These calculated values have been blurred a little, so none is exact

zinc-blende ZnSe, In atom occupying a Zn site paired with a missing Zn atom
functional: approximate HSE06
remark: the host may rearrange around In_Zn–v_Zn(+1)
energy released by the reaction In_Zn(+1) + v_Zn(0) → In_Zn–v_Zn(+1): 0.09 eV